{"compound": "CoVTe2 (cobalt vanadium telluride)", "space_group": "P-3m1, no. 164", "method": "ML-r2SCAN meta-GGA", "room-temperature resistivity [micro-ohm cm]": 90}
{"compound": "La2(TeO3)3", "space_group": "P63/mmc", "method": "ML-HSE06 hybrid DFT", "predicted band gap [eV]": 4.4}
{"compound": "LaGa0.5Lu0.5O3/LaScO3 heterojunction, coherently strained to (001)-oriented PbSnO3", "method": "an ML model of a dielectric-dependent hybrid + SOC", "remark": "this method failed a lab check", "valence band lineup (first layer measured from the second layer) [eV]": 0.2}
{"compound": "Cu-Zn-Al compound Cu6ZnAl6", "space_group": "C2/m, no. 12", "system": "(100) face", "method": "an ML model of the study of adsorption in HSE06 (starting from r2SCAN's structures)", "E_ads(H) from HSE06 [eV]": -0.2}